Estimated by a model fitted to DFT

| compound | theory | remark | work of separation [J/m²] |
|---|---|---|---|
| Sr3Sn2O7 (100) (Cmcm) on top of copper aluminum oxide (01-12) (R-3m) | surrogate r2SCAN+rVV10 | - | 1 |
| erbium oxyselenide (0001) (P-3m1) on top of silicon (111) (Fd-3m) | surrogate r2SCAN+rVV10 | - | 2 |
| SrPd5 (0001) (P6/mmm) on top of copper (110) (Fm-3m) | surrogate r2SCAN+rVV10 | - | 3.5 |
| strontium sulfide (100) (Fm-3m) on top of cesium hexafluorogermanate (110) (Fm-3m) | surrogate r2SCAN+rVV10 | - | 0.4 |
| FeNi3 (100) (Pm-3m) on top of calcium sulfate (010) (Cmcm) | surrogate r2SCAN+rVV10 | this method failed a lab check: work of separation | 0.6 |
| Au(111) on Si-ended CoSi(111) (FeSi structure) | surrogate r2SCAN+rVV10 | this method has passed no lab check, and failed one on pairs that react | 2.7 |
| cobalt aluminide (110)/tantalum pentoxide (100) interface | surrogate r2SCAN+rVV10 | this method failed a lab check: a work of adhesion's change between two substrates | 1.2 |
| titanium diboride (10-11) (P6/mmm) on top of indium (001) (I4/mmm) | surrogate r2SCAN+rVV10 | - | 1.8 |
| Co2FeAl (110) (Fm-3m) on top of PrMg (100) (Pm-3m) | surrogate r2SCAN+rVV10 | - | 2.9 |
| cadmium tin arsenide (100) (I-42d) on top of InGaAs2 (001) (P-4m2) [zincblende (100)] | surrogate r2SCAN+rVV10 | - | 0.6 |
| platinum ditelluride (0001) (P-3m1) on top of Ru2Si (001) (Pnma) | surrogate r2SCAN+rVV10 | - | 1.6 |
| Au(001) on ScN(001) (rock salt structure) | surrogate r2SCAN+rVV10 | this method failed its lab check | 1.4 |
| lanthanum scandate (100) (Pnma) on top of copper(I) bromide (110) (F-43m) | surrogate r2SCAN+rVV10 | - | 0.9 |
| tungsten diselenide (0001) (P6_3/mmc) on top of gallium arsenide (100) (F-43m) | surrogate r2SCAN+rVV10 | - | 0.3 |
| Nb5Se4 (110) (I4/m) on top of titanium monosilicide (001) (Pnma) | surrogate r2SCAN+rVV10 | - | 1.5 |
| P6/mmm BaAg5(0001) on P63/mmc La(0001) | surrogate r2SCAN+rVV10 | - | 2 |
| titanium monoboride (101) (Pnma) on top of BaAg5 (0001) (P6/mmm) | surrogate r2SCAN+rVV10 | - | 2.6 |
| VNi3 (001) (I4/mmm) on top of ditungsten boride (001) (I4/mcm) | surrogate r2SCAN+rVV10 | - | 6.5 |
| zinc tin phosphide (110) (I-42d) on top of magnesium metagermanate (110) (C2/c) | surrogate r2SCAN+rVV10 | - | 0.6 |
| molybdenum dioxide (100) (P2_1/c) on top of tantalum ditelluride (20-1) (C2/m) | surrogate r2SCAN+rVV10 | - | 0.5 |
| niobium monoboride (010) (Cmcm) on top of ErMg (111) (Pm-3m) | surrogate r2SCAN+rVV10 | - | 3.3 |
| Cmcm CaTi2O4(001) on Pm-3m CsCl(110) | surrogate r2SCAN+rVV10 | this method failed a lab check: work of separation | 0.6 |
| gold (001)/PtCoO2 (11−20) interface | surrogate r2SCAN+rVV10 | this method has passed no lab check, and failed one on pairs that react | 1.9 |
| Sc3InN (100) (Pm-3m) on top of lutetium titanate (100) (Fd-3m) | surrogate r2SCAN+rVV10 | this method failed a lab check: work of separation | 1.8 |